# Output of a DFT surrogate for possibly hypothetical materials (not simulated directly)

tetragonal CaSnP2 (space group P-421m, tetragonal) by ML-r²SCAN → predicted gap slope with log volume -1.1 eV
orthorhombic Mn2CuF6 (space group Cmce, orthorhombic) by ML-r²SCAN → predicted gap slope with log volume 3.2 eV
monoclinic C6H6Cl2O4S (space group P21, monoclinic) by ML-r2SCAN+rVV10 → predicted gap slope with log volume 0.9 eV
hexagonal ordered ErTa0.5Nb0.5BO6 (space group P-6m2, hexagonal) by ML-r²SCAN (remark: 4f levels left out) → predicted gap slope with log volume -0.1 eV
hexagonal PrSeF (space group P63/mmc, hexagonal) by ML-r²SCAN (remark: 4f levels left out) → predicted gap slope with log volume 0.7 eV
monoclinic Bi3(O2)(AsO4)3 (space group C2, monoclinic) by ML-r²SCAN → predicted gap slope with log volume 0.5 eV
cubic Sm2Mn2O7 (space group Fd-3m, cubic) by ML-r2SCAN+U (remark: 4f levels left out) → predicted gap slope with log volume -5.5 eV
tetragonal ordered In0.2Ga0.8N (space group P42/n, tetragonal) by ML-r²SCAN → predicted gap slope with log volume -5.7 eV
Ti2AlIn2S7 (space group P3m1) by ML-r2SCAN+rVV10 → predicted gap slope with log volume 1.1 eV
triclinic AuBiTeO6 (space group P-1, triclinic) by ML-r²SCAN → predicted gap slope with log volume -1.0 eV
orthorhombic CaZnO2 (space group Pna21, orthorhombic) by ML-r²SCAN → predicted gap slope with log volume -2.1 eV
monoclinic MgGdCoWO6 (space group P21, monoclinic) by ML-r2SCAN+U → predicted gap slope with log volume 1.2 eV
orthorhombic Ca2TaO3N (space group Immm, orthorhombic) by ML-r²SCAN → predicted gap slope with log volume 0.6 eV
monoclinic NaLaNiTeO6 (space group P21/m, monoclinic) by ML-r2SCAN+U → predicted gap slope with log volume -4.2 eV
tetragonal LuAg8Zn16Al7O32 (space group I-42m, tetragonal) by ML-r²SCAN → predicted gap slope with log volume -0.7 eV
rhombohedral PdGeF6 (space group R-3, rhombohedral) by ML-r²SCAN → predicted gap slope with log volume -0.6 eV
triclinic C20H15N3O2 (space group P-1, triclinic) by ML-r²SCAN → predicted gap slope with log volume 0.9 eV
orthorhombic Mg7Be3As14P2 (space group Cmmm, orthorhombic) by ML-r²SCAN → predicted gap slope with log volume 0.2 eV
tetragonal Sr3Cu2Fe2S5Se2 (space group I4/mmm, tetragonal) by ML-r²SCAN → predicted gap slope with log volume -0.2 eV
Rb2TlSbO3 (space group P213) by ML-r²SCAN → predicted gap slope with log volume 0.4 eV
Sr2PdTeO6 (space group C2/m) by ML-r²SCAN → predicted gap slope with log volume -2.3 eV
Sr6Ta3TiIn3O20 (space group C2/m) by ML-r²SCAN → predicted gap slope with log volume -3.5 eV
CrO3 (space group Pm-3m) by ML-r²SCAN → predicted gap slope with log volume -0.3 eV